Machine-learning estimates, not calculations

Sr on Zr's site next to interstitial Cl in monoclinic ZrO2 in P21/c was studied in ML-predicted HSE06 (remark: shallow levels aren't counted), where its trap level E_t − E_v (2-/3-) equals 3.95 eV. Within ML-HSE06, a pair made of a niobium atom occupying an aluminum lattice site and interstitial aluminum (Nb_Al–Alᵢ) in α-aluminium oxide in R3̄c (remark: shallow levels aren't counted) is found to have a trap depth E_c − E_t (5+/4+) of 5.41 eV. Within ML-predicted HSE06, Ti on In's site next to interstitial N in zinc-blende InP in F-43m is found to have an E_b for Ti_In (q = +1) + Nᵢ (q = +1) -> (Ti_In–Nᵢ) (q = +2) (energy cost of separating the pair) of 0.07 eV. Within ML-r2SCAN, interstitial copper diffusion in diamond-cubic carbon (q=-1) is found to have a migration barrier of 1.5 eV. Mn migration by the interstitial mechanism in ZnTe in F-43m (zinc-blende, charge +3) was studied in estimated r2SCAN, where its migration barrier equals 0.8 eV. Vacancy-mediated copper diffusion on the magnesium sublattice in MgO (magnesia) (q=-3) was studied in surrogate r2SCAN, where its migration barrier equals 1.8 eV. A pair made of a calcium atom occupying a gallium lattice site and interstitial nitrogen (Ca_Ga–Nᵢ) in GaN (gallium(III) nitride) was studied in surrogate HSE06, where its E_b for Ca_Ga (q = 0) + Nᵢ (q = +1) -> (Ca_Ga–Nᵢ) (q = +1) (energy cost of separating the pair) equals 1.38 eV. Within ML-HSE06, a pair made of an aluminum atom occupying an indium lattice site and a magnesium atom occupying a gallium lattice site (Al_In–Mg_Ga) in CuAu-I ordered As₂GaIn in P4̄m2 (compositionally ordered alloy) is found to have an E_b for E_F at midgap (energy cost of separating the pair) of 0 eV. Within ML-HSE06, C on O's site next to Fe on Ge's site in rutile GeO2 in P42/mnm is found to have an E_b for C_O (q = +4) + Fe_Ge (q = -1) -> (C_O–Fe_Ge) (q = +3) (energy cost of separating the pair) of 2.56 eV. A pair made of a tungsten atom occupying a calcium lattice site and an yttrium atom occupying a calcium lattice site (W_Ca–Y_Ca) in fluorite calcium difluoride was studied in ML-HSE06, where its E_b for W_Ca (q = -1) + Y_Ca (q = 0) -> (W_Ca–Y_Ca) (q = -1) (energy cost of separating the pair) equals 1.21 eV. Within ML-estimated HSE06, La on Ga's site next to O on P's site in zinc-blende GaP in F-43m is found to have an E_b for La_Ga (q = 0) + O_P (q = -1) -> (La_Ga–O_P) (q = -1) (energy cost of separating the pair) of 1.25 eV. W on Hf's site next to W on Hf's site in monoclinic HfO2 in P21/c was studied in ML-estimated HSE06, where its E_b for neutral pair from neutral constituents (energy cost of separating the pair) equals 0.17 eV. Al on Sn's site next to Cu on Sn's site in rutile SnO2 in P42/mnm was studied in estimated HSE06, where its E_b for Al_Sn (q = 0) + Cu_Sn (q = +1) -> (Al_Sn–Cu_Sn) (q = +1) (energy cost of separating the pair) equals 0.84 eV. Hf migration by the interstitial mechanism in Y2O3 in Ia-3 (bixbyite, charge +2) was studied in surrogate r2SCAN, where its migration barrier equals 2.06 eV. Within ML-predicted HSE06, a pair made of a phosphorus atom occupying a silicon lattice site and copper in an interstitial position (P_Si–Cuᵢ) in 4H-carborundum is found to have an E_b for P_Si (q = +1) + Cuᵢ (q = 0) -> (P_Si–Cuᵢ) (q = +1) (energy cost of separating the pair) of 0.28 eV. A pair made of an indium atom occupying a copper lattice site and a nitrogen atom occupying an oxygen lattice site (In_Cu–N_O) in cuprite (dicopper oxide) was studied in ML-predicted HSE06, where its E_b for E_F at the VBM (energy cost of separating the pair) equals 0.4 eV. Within estimated r2SCAN, interstitial tin diffusion in zircon-type ZrSiO₄ (q=0) is found to have a migration barrier of 0.38 eV. Within ML-HSE06, a pair made of a lithium atom occupying a silicon lattice site and a phosphorus atom occupying a silicon lattice site (Li_Si–P_Si) in β-trisilicon tetranitride in P6₃/m is found to have an E_b for Li_Si (q = -3) + P_Si (q = +1) -> (Li_Si–P_Si) (q = -2) (energy cost of separating the pair) of 2.17 eV. Within ML-HSE06, a pair made of lithium in an interstitial position and vanadium in an interstitial position in Si (elemental silicon) is found to have an E_b for neutral pair from neutral constituents (energy cost of separating the pair) of 0.65 eV. Within ML-HSE06, a pair made of a manganese atom occupying a gallium lattice site and an yttrium atom occupying a gallium lattice site (Mn_Ga–Y_Ga) in GaAs (gallium(III) arsenide) (remark: shallow levels aren't counted) is found to have a trap depth E_c − E_t (+/0) of 1.24 eV. Within surrogate HSE06, F on O's site next to Mg on Ti's site in rutile TiO2 in P42/mnm (remark: shallow levels aren't counted) is found to have a trap level E_t − E_v (-/2-) of 3.19 eV. Within estimated r2SCAN, interstitial ruthenium diffusion in GaSb (gallium(III) antimonide) (q=+1) is found to have a migration barrier of 0.64 eV. Interstitial calcium diffusion in garnet Y₃Al₅O₁₂ (q=+2) was studied in ML-estimated HSE06, where its migration barrier equals 0.83 eV. A pair made of a carbon atom occupying a beryllium lattice site and a niobium atom occupying a beryllium lattice site (C_Be–Nb_Be) in wurtzite beryllia was studied in ML-estimated HSE06 (remark: shallow levels aren't counted), where its trap depth E_c − E_t (5+/4+) equals 8.16 eV.